Approximate values from a learned model for materials that may not exist (not calculations)

When monolayer HfSe2 on NbC(100) is calculated with ML-r2SCAN+rVV10, the rigid work of separation is 0.84 J/m². We ran ML-r2SCAN+rVV10 on the TiN(110)–monolayer PdSe₂ interface and found that its rigid work of separation is 2.72 J/m². When the Au(100)–monolayer PbI₂ interface is calculated with ML-r2SCAN+rVV10, the rigid work of separation is 0.44 J/m². We ran ML-r2SCAN+rVV10 on the NiTe₂–monolayer PbI₂ interface and found that its rigid work of separation is 0.20 J/m². When the Cu(111)–monolayer α-In₂Se₃ (tetrahedral In down) interface is calculated with ML-r2SCAN+rVV10, the rigid work of separation is 0.70 J/m². We ran ML-r2SCAN+rVV10 on the Mo(110)–monolayer SnS interface and found that its rigid work of separation is 3.93 J/m². When the Hf(10-10)–monolayer α-In₂Se₃ (tetrahedral In down) interface is calculated with ML-r2SCAN+rVV10, the rigid work of separation is 5.87 J/m². We ran ML-r2SCAN+rVV10 on the graphite–monolayer PtTe₂ interface and found that its rigid work of separation is 0.28 J/m². We ran ML-r2SCAN+rVV10 on monolayer MoSSe (Se side down) on ZrSiS and found that its rigid work of separation is 0.30 J/m². We ran ML-r2SCAN+rVV10 on the TiS₂–monolayer ZrSe₂ interface and found that its rigid work of separation is 0.24 J/m². We ran ML-r2SCAN+rVV10 on the Ta₂Se–monolayer PdSe₂ interface and found that its rigid work of separation is 0.37 J/m². We ran ML-r2SCAN+rVV10 on the Zn(10-10)–monolayer arsenene interface and found that its rigid work of separation is 0.41 J/m².